Estimates, from a fitted model

Columns: ML-estimated Debye temperature θ_D [K]; ML-estimated volume per atom V₀ [Å³ per atom]
Nb3Rh2 is 320 16.19
YbAsBr2 is 160 28.2
Si2MoRh2C is 420 12.60
TiSnY2 is 270 25.3
CeZrCo11 is 350 13.17
B2Pt is 400 9.63
In5Co2 is 280 19.42
Y3Pt4 is 220 20.3
CrPIr is 360 13.37
V5P8 is 640 13.82
NaCo2As2 is 250 16.61
Sc2Cl3 is 310 23.3
LaTlSn2 is 180 27.8
Y7Au6Co3Pb3 is 210 21.7
CaRh6In4 is 280 16.99
Sc3AgPSe7 is 230 22.9
YGa2Pt3 is 290 17.35
TiBi (space group P6_3/mmc) is 220 23.6
Ni0.54Re0.46 is 430 12.64
Ni0.2Fe1.8CrO4 is 530 10.51
Bi14Ir3 is 120 29.3
Si2Ru is 600 13.81
RuPd3 is 350 14.37
LiAl2Au is 330 15.26